Approximate values: calculated results with some random noise added.

According to approximate DFT-r2SCAN, the pairing energy (positive = bound) for (Zr_Y–Zr_Y)^2- formed from Zr_Y^1- + Zr_Y^1- for the Zr_Y–Zr_Y pair in cubic Y2O3 equals 0.03 eV.
Evaluating the pairing energy (positive = bound) for (Ga_Zr–La_Zr)^2- formed from Ga_Zr^1- + La_Zr^1- for the Ga_Zr–La_Zr pair in monoclinic ZrO2 with approximate DFT-HSE06 gives 0.19 eV.
Approximate DFT-HSE06 | As on Ga's site next to Te on As's site in zinc-blende GaAs (F-43m) | pairing energy (positive = bound) for Fermi level in the middle of the gap | about -0.4 eV
Approximate DFT-HSE06 | C on O's site next to interstitial K in α-quartz SiO2 (P3221) (remark: C_O–K_i(+3) may not be converged; the host may rearrange around C_O–K_i(+3)) | pairing energy (positive = bound) for (C_O–K_i)^3+ formed from C_O^2+ + K_i^1+ | about -0.23 eV
Based on approximate DFT-HSE06, the pairing energy (positive = bound) for (F_O–Y_Hf)^1+ formed from F_O^1+ + Y_Hf^0 for the F_O–Y_Hf pair in ferroelectric orthorhombic HfO2 is estimated at about -0.04 eV.
In approximate DFT-HSE06, the pairing energy (positive = bound) for (Sc_Hf–W_Hf)^5- formed from Sc_Hf^1- + W_Hf^4- associated with the Sc_Hf–W_Hf pair in HfZrO4 (Pc, compositionally ordered alloy) (remark: some electrons of Sc_Hf–W_Hf(-5) may be the host's own; some electrons of W_Hf(-4) may be the host's own) is -0.38 eV.
When the C_O–C_O pair in monoclinic HfO2 (P21/c) (remark: a level of C_O–C_O may be missing) is treated with approximate DFT-r2SCAN, the pairing energy (positive = bound) for (C_O–C_O)^0 formed from C_O^1- + C_O^1+ is 4.66 eV.
